Estimated by a model fitted to DFT

According to estimated r²SCAN+rVV10, MgCu2-type NdPt2(110) with a CaF2-type NiSi2(110) overlayer has a W_sep of 3.13 J m⁻².